Neither calculated nor measured, every value below is a machine-learned model's estimate of what the named method would find. Some random noise has been added.

Within the surrogate HSE06 approximation, the pair binding energy (neutral charge states, negative if unbound) for the Hf interstitial and Sn at a site normally held by Si side by side in SiO2 (P3221) takes the value 4.5 eV.
In this work, the pairwise binding energy for one W atom in an interstitial position and substitutional N on the O site side by side in rhombohedral LaAlO3 (remark: all defects neutral) at the surrogate HSE06 level is 4.5 eV.
With exchange and correlation described by surrogate HSE06, the binding energy (neutral pair relative to its separate neutral parts, positive if bound) for Si at a site normally held by O and one H atom in an interstitial position in adjacent positions in the SrTiO3 lattice is about 1.6 eV.
Evaluating the pair binding strength (energy by which the neutral pair lies below its separate neutral constituents) for Br substituting for O next to the P-on-O substitution in rutile GeO2 with surrogate HSE06 gives 2.07 eV.
For a pair of adjacent defects in cuprite Cu2O comprising a vacancy on the O sublattice and P on the Cu sublattice, the association energy (energy released on pairing, with all species neutral) at the surrogate HSE06 level of theory is 1.8 eV.
With surrogate HSE06, the pair binding energy (energy of the isolated neutral defects minus that of the neutral pair) for bulk 2H-WS2 containing Co at an interstitial site and Zr substituting for W as nearest neighbours is about 1.3 eV.
The binding energy (separated minus paired, all defects neutral) obtained with surrogate HSE06 for the 1NN complex of a single H interstitial with Sb at a site normally held by O in Hf0.5Zr0.5O2 in hafnia's polar orthorhombic form, with Hf and Zr in alternate (001) planes is 2.0 eV.
Note on one La atom in place of a host Ti atom and an empty Ti lattice site in adjacent positions in the rutile TiO2 lattice: complex binding energy (sum of the two neutral formation energies minus that of the neutral pair) with surrogate HSE06 is 2.01 eV.
If surrogate HSE06 is used for substitutional Mn on the W site and the O-on-S substitution in adjacent positions in the bulk 2H-WS2 lattice, the resulting neutral-state binding energy is 0.3 eV.
In this work, the neutral-pair binding energy (positive when the pair is more stable than its separate neutral parts) for a defect pair in GaSb with an extra Ti atom between lattice sites next to In substituting for Ga at the surrogate HSE06 level is 0.55 eV.
When the 1NN complex of the Se_F substitutional defect with Ga on the Ca sublattice in CaF2 (Fm-3m) is treated with surrogate HSE06, the pair binding strength (energy by which the neutral pair lies below its separate neutral constituents) is about 5.86 eV.
System: Mg substituting for In in the first coordination shell of one N atom in place of a host P atom in InP (F-43m); functional: surrogate HSE06; pairing energy (isolated neutral defects minus neutral pair, positive if bound): about 0.5 eV.
According to surrogate HSE06, the neutral-pair binding energy (positive when the pair is more stable than its separate neutral parts) for a pair of adjacent defects in bulk 2H-WS2 comprising a single Pd atom replacing W and an interstitial Cr atom equals 2.0 eV.
[surrogate HSE06] The binding energy (cost of moving the two defects far apart, all species neutral) for interstitial Ni and a single W interstitial side by side in wurtzite AlN is about 2.9 eV.
The defect-pair binding energy (all species neutral, positive for attraction) for interstitial Hf in the first coordination shell of one H atom in place of a host N atom in BN (P63/mmc), according to surrogate HSE06, is about 3.9 eV.
As for the nearest-neighbour pair of interstitial N and Si at a site normally held by Ge in rutile GeO2 (remark: all defects neutral), the defect-pair binding energy with surrogate HSE06 comes out at 0.6 eV.
Our surrogate HSE06 estimate of the neutral-pair binding energy (positive when the pair is more stable than its separate neutral parts) for a complex of an extra Ni atom between lattice sites and Be at a site normally held by Si at nearest-neighbour separation in zircon, ZrSiO4 is about 6.9 eV.
